A fitted model's guesses for possibly hypothetical materials (not simulated directly)

compound; theory; remark; static k value
amorphous C92B3Al5 at 3.424 g/cm³; ML-DFT (r2SCAN); a learned potential made the glass; 10.9
amorphous Al66C34 oxynitride with 48% N; ML-DFT (r2SCAN); a learned potential made the glass; 9.3
amorphous 36.1Ta2O5·34SiO2·16.3HfO2·13.6SrO; ML-DFT (r2SCAN); a learned potential made the glass; 12.8
amorphous 39SnO2·29ZnO·17GeO2·15SiO2; ML-DFT (r2SCAN); a learned potential made the glass; 11.5
amorphous 66Ta2O5·24In2O3·10Al2O3; ML-DFT (r2SCAN); a learned potential made the glass; 16.6
amorphous Ga91Mo6Ge3 oxide; ML-DFT (r2SCAN); a learned potential made the glass; 11.3
amorphous Ga34As27Te17Se22; ML-DFT (r2SCAN); a learned potential made the glass; 14.9
amorphous 56Nb2O5·44La2O3; ML-DFT (r2SCAN); a learned potential made the glass; 22.6
amorphous (In2O3)0.306(SnO2)0.611(Ga2O3)0.083; ML-DFT (r2SCAN); a learned potential made the glass; 15.1
amorphous 43.4SiO2·20.5Al2O3·36.1GeO2; ML-DFT (r2SCAN); a learned potential made the glass; 5.64
amorphous Ge18B47Te35; ML-DFT (r2SCAN); a learned potential made the glass; 17.4
amorphous Co70Bi13Hf11Al6 oxide; ML-DFT (r2SCAN); a learned potential made the glass; 16.0